Approximate values from a learned model for materials that may not exist (not calculations):

Calculations on Mn vacancy in MnSe4As4 (space group P1) with ML-r2SCAN with HSE06 band edges (remark: further charges may be stable) yield a transition level above valence band (0/-1) of 0.40 eV.
Calculations on CoAlSiAs₃ (space group C222₁, #20) with ML-HSEsol yield a static dielectric constant of 14.8.
Calculations on RbV₃W₂O₁₄ (space group Pbam, #55) with ML-HSE06, on the structure from r2SCAN yield an electronic permittivity in HSE06 of 4.08.
Calculations on BaZnOTe (space group P6₃mc, #186) with ML-r²SCAN yield an electronic permittivity by r2SCAN of 5.51.
With ML-r²SCAN, we obtain for Li₂PdPtS₄ (space group Pbam, #55) a shear modulus of 22.4 GPa.
Calculations on P2/c ScNbO4(110) on Pm-3m SrTiO3(110) with ML-r2SCAN+rVV10 (remark: this method failed a lab check) yield a work of separation of 1.51 J/m².
Calculations on the Cu(Ga) alloy at 650 K with ML-r²SCAN yield a free energy of segregation to grain boundaries of -0.23 eV.
Calculations on a La substitutional on Ge (LaGe) in AlGeTe (space group R-3m, #166) with ML-HSE (remark: further charges may be stable) yield a transition level above valence band (+1/0) of 0.27 eV.
Calculations on CaCdSe₂ (space group I4₁/amd, #141) with ML-HSE06 with spin-orbit coupling where it matters, averaged at 300 K, over all directions yield a mean hole mass in HSE06 of 0.66 mₑ.
Calculations on (Be,V)Ox-inserted amorphous SiO₂/HfO₂ (inserted cations: 50% Be, 50% V) with ML-r²SCAN (remark: a learned potential made the glass; this method failed a lab check; the HfO2 is largely crystalline) yield a threshold shift of -0.007 V.
With ML-DD-r2SCANH with spin-orbit coupling, we obtain for KRbSb₄S₇ (space group Cmce, #64) an estimated band gap of 2.29 eV.
Calculations on LaNdP₂O₈ (space group I4₁/a, #88) with ML-r²SCAN (remark: without LO-TO splitting) yield a highest zone-center phonon of 1064 cm-1.